Machine-learning estimates for materials that may not exist (not simulated directly)

According to ML-r2SCAN+rVV10, Na(110) on Al2O3(100) (β-gallia structure) (remark: this method failed a lab check) has an interfacial work of separation of 0.30 J m-2.
At the ML-r2SCAN+rVV10 level, Zn (0001) bonded to LaOBr (001) (remark: this method failed a lab check) shows an interfacial work of separation of 0.28 J m-2.
At the ML-r2SCAN+rVV10 level, Cu(111) on NbC(001) (rock salt structure) (remark: this method failed a lab check) shows an interfacial work of separation of 2.38 J m-2.
At the ML-r2SCAN+rVV10 level, Bi (0001) bonded to Pd₂Si (11−21) (remark: this method failed a lab check) shows an interfacial work of separation of 1.12 J m-2.
At the ML-r2SCAN+rVV10 level, Re (0001) bonded to PtCoO₂ (11−20) (remark: this method failed a lab check) shows an interfacial work of separation of 3.30 J m-2.
According to ML-r2SCAN+rVV10, Ru (0001) bonded to MgF₂ (101) (remark: this method failed a lab check) has an interfacial work of separation of 0.68 J m-2.
At the ML-r2SCAN+rVV10 level, Li (110) bonded to polar orthorhombic hafnia-type ZrO₂ (100) (remark: this method failed a lab check) shows an interfacial work of separation of 1.57 J m-2.
At the ML-r2SCAN+rVV10 level, W (110) bonded to B-terminated Mo₂B (001) (remark: this method failed a lab check) shows an interfacial work of separation of 5.62 J m-2.
According to ML-r2SCAN+rVV10, Hf (0001) bonded to TiSi (110) (remark: this method failed a lab check) has an interfacial work of separation of 3.46 J m-2.
According to ML-r2SCAN+rVV10, Zn(0001) on MoB2(10−14) (rhombohedral MoB2 structure) (remark: this method failed a lab check) has an interfacial work of separation of 2.09 J m-2.
At the ML-r2SCAN+rVV10 level, Au(111) on Hf-ended SrHfO3(010) (orthorhombic perovskite structure) (remark: this method failed a lab check) shows an interfacial work of separation of 0.97 J m-2.
At the ML-r2SCAN+rVV10 level, Au (111) bonded to Al-terminated Ti₂AlN (0001) (remark: this method failed a lab check) shows an interfacial work of separation of 3.09 J m-2.
At the ML-r2SCAN+rVV10 level, Rh (111) bonded to Mo₂C (110) (remark: this method failed a lab check) shows an interfacial work of separation of 4.69 J m-2.
At the ML-r2SCAN+rVV10 level, Pt (001) bonded to CuAlO₂ (01−12) (remark: this method failed a lab check) shows an interfacial work of separation of 1.51 J m-2.
According to ML-r2SCAN+rVV10, Zn (0001) bonded to Mo-terminated SrMoO₃ (001) (remark: this method failed a lab check) has an interfacial work of separation of 1.16 J m-2.
At the ML-r2SCAN+rVV10 level, W (110) bonded to NaTaO₃ (120) (remark: this method failed a lab check) shows an interfacial work of separation of 1.62 J m-2.
According to ML-r2SCAN+rVV10, TiN (001) bonded to LaGaO₃ (100) (remark: this method failed a lab check) has an interfacial work of separation of 1.55 J m-2.
According to ML-r2SCAN+rVV10, Ag (001) bonded to NiSi (011) (remark: this method failed a lab check) has an interfacial work of separation of 2.21 J m-2.
According to ML-r2SCAN+rVV10, Sb (0001) bonded to TiSi-terminated Ti₅Si₃ (0001) (remark: this method failed a lab check) has an interfacial work of separation of 1.43 J m-2.
At the ML-r2SCAN+rVV10 level, Li (110) bonded to N-terminated Ti₃AlN (001) (remark: this method failed a lab check) shows an interfacial work of separation of 1.71 J m-2.
According to ML-r2SCAN+rVV10, Ni (111) bonded to C49-type TiSi₂ (001) (remark: this method failed a lab check) has an interfacial work of separation of 4.33 J m-2.
According to ML-r2SCAN+rVV10, Ru(0001) on NiSi2(110) (fluorite structure) (remark: this method failed a lab check) has an interfacial work of separation of 4.47 J m-2.
According to ML-r2SCAN+rVV10, In (101) bonded to Pt-terminated PtCoO₂ (0001) (remark: this method failed a lab check) has an interfacial work of separation of 4.05 J m-2.
According to ML-r2SCAN+rVV10, CuZn (110) bonded to NbC (110) (remark: this method failed a lab check) has an interfacial work of separation of 3.26 J m-2.